crystal; space group; method; remark; result
Ti13Mo6Ir21; P-31m; ML-r2SCAN meta-GGA; -; total DOS at the Fermi energy 0.591 per eV per atom
tetragonal TaNi2 (110)/hexagonal MoS2 (0001); -; ML-r²SCAN+rVV10 with HSE06 band edges; this method failed a lab check; Schottky barrier to the valence band 0.84 eV
SrPtZn2Te4; I-42m; ML-r²SCAN+rVV10; -; crystal binding energy relative to isolated atoms 3.31 eV per atom
Ca2Y6O13; C2/m; ML-r²SCAN+U; -; phonon free energy at 100 K 58.4 meV/atom
Sc7Pd2Se2; Imm2; ML-r2SCAN meta-GGA; -; C13 59 GPa
Pnna GeAsSe(001) on P63mc ZnO(11-20); -; ML-r²SCAN+rVV10; -; interface dipole -0.64 eV
Ti6BSe2; P-62m; ML-r2SCAN meta-GGA; -; largest principal plasma frequency 2.38 eV
Ac2NpO6; P-3m1; ML-r²SCAN+U; -; saturation magnetic polarisation Js 0.098 T